Machine-learning estimates, not calculations

Crystal & Theory & Remark & Work of separation [J/m²] \\
\hline
I4/m Nb21S8(110) on C2/m Zn2V2O7(110) & ML-estimated r2SCAN+rVV10 & this method failed a lab check: work of separation & 3 \\
CaMg2Sb2(0001) (P-3m1) with an IrO2(101) (P42/mnm) overlayer & ML-estimated r2SCAN+rVV10 & this method failed a lab check: work of separation & 2 \\
Ta2N(10-10) (P-31m) with a MoO2(010) (P21/c) overlayer & ML-estimated r2SCAN+rVV10 & - & 3.2 \\
Er(0001) (P63/mmc) with a MnPd(110) (P4/mmm) overlayer & ML-estimated r2SCAN+rVV10 & - & 3.2 \\
ZnO2H2(001) (P212121) with a Zr2Ni(110) (I4/mcm) overlayer & ML-estimated r2SCAN+rVV10 & this method failed a lab check: work of separation & 2.7 \\
FeSe2(101) (Pnnm) with a SmRh(110) (Pm-3m) overlayer & ML-estimated r2SCAN+rVV10 & this method failed a lab check: work of separation & 2.1 \\
Li3PO4(110) (lithiophosphate structure) covered by Zr(0001) & ML-estimated r2SCAN+rVV10 & this method failed a lab check: a work of adhesion's change between two substrates & 0.9 \\
K2S3(100) (Cmc21) with a BaAgSb(10-10) (P63/mmc) overlayer & ML-estimated r2SCAN+rVV10 & - & 0.8 \\
MoN(10-10) (P63mc) with a CrB4(101) (Pnnm) overlayer & ML-estimated r2SCAN+rVV10 & - & 3.9 \\
Zr-terminated SrZrO3(010) (orthorhombic perovskite structure) covered by Sr(111) & ML-estimated r2SCAN+rVV10 & this method failed a lab check: a work of adhesion's change between two substrates & 1.2 \\
Ta2Ni(101) (I4/mcm) with a Pd(100) (Fm-3m) overlayer & ML-estimated r2SCAN+rVV10 & - & 5.2 \\
RbHoSe2(0001) (R-3m) with a TiN(100) (Fm-3m) overlayer & ML-estimated r2SCAN+rVV10 & this method failed a lab check: work of separation & 0.2 \\
ZrO2(110) (Fm-3m) with a NiAl(110) (Pm-3m) overlayer & ML-estimated r2SCAN+rVV10 & this method failed a lab check: work of separation & 1.5 \\
Ca-terminated CaTiO3(010) (orthorhombic perovskite structure) covered by AgMg(110) & ML-estimated r2SCAN+rVV10 & this method failed a lab check: a work of adhesion's change between two substrates & 1 \\
Ti-terminated PbTiO3(100) (tetragonal perovskite structure) covered by Ba(110) & ML-estimated r2SCAN+rVV10 & this method failed a lab check: a work of adhesion's change between two substrates & 2 \\
Au(111) (Fm-3m) with an Ag(110) (Fm-3m) overlayer & ML-estimated r2SCAN+rVV10 & - & 2.1 \\
Ba2ZnN2(001) (I4/mmm) with a VB2(10-12) (P6/mmm) overlayer & ML-estimated r2SCAN+rVV10 & this method failed a lab check: work of separation & 1.8 \\
R-3c InF3(01-12) on P63/mmc WSe2(0001) & ML-estimated r2SCAN+rVV10 & - & 0.3 \\
SrMoO3(110) (cubic perovskite structure) covered by Pt(001) & ML-estimated r2SCAN+rVV10 & this method has passed no lab check, and failed one on pairs that react & 2.3 \\
YTaO4(001) (P2/c) with a ZnGeN2(010) (Pna21) overlayer & ML-estimated r2SCAN+rVV10 & - & 2.4 \\
P63mc BeO(11-20) on R-3m NaHF2(11-20) & ML-estimated r2SCAN+rVV10 & - & 0.8 \\
C2/m MgV2O6(001) on I4/mmm Ca4As2O(001) & ML-estimated r2SCAN+rVV10 & - & 1.6 \\
Pnma SrRuO3(010) on Pm-3m KMgH3(100) & ML-estimated r2SCAN+rVV10 & this method failed a lab check: work of separation & 1.6 \\
Ni3Sn4(100) (C2/m) with a MoSi2(001) (I4/mmm) overlayer & ML-estimated r2SCAN+rVV10 & - & 2.9 \\
SnNb2O6(100) (C2/c) with a Nb5Te4(110) (I4/m) overlayer & ML-estimated r2SCAN+rVV10 & this method failed a lab check: work of separation & 0.5 \\
PbS(111) (Fm-3m) with a Ca2PI(0001) (R-3m) overlayer & ML-estimated r2SCAN+rVV10 & - & 0.3 \\
TaNi2(001) (I4/mmm) with an AuSn(10-11) (P63/mmc) overlayer & ML-estimated r2SCAN+rVV10 & - & 3.4 \\
Pm-3m SrHg(100) on Fm-3m Co(100) & ML-estimated r2SCAN+rVV10 & - & 2.2 \\
BiFeO3(11-20) (R3c) with a Mo(110) (Im-3m) overlayer & ML-estimated r2SCAN+rVV10 & this method failed a lab check: work of separation & 3.2 \\
Fm-3m LaMg3(100) on Cmcm TiSi2(010) & ML-estimated r2SCAN+rVV10 & - & 2.3 \\
TaB(001) (Cmcm) with a Na(100) (Im-3m) overlayer & ML-estimated r2SCAN+rVV10 & - & 1.4 \\
I4/m Nb5Se4(100) on R-3m Sr2NBr(0001) & ML-estimated r2SCAN+rVV10 & this method failed a lab check: work of separation & 0.6 \\